These calculated values have been blurred a little, so none is exact

monoclinic HfO2, complex of substitutional Sn on the Hf sublattice and Zr at a Hf site by approximate HSE06 → (0/-2) level measured from the valence band maximum 4.24 eV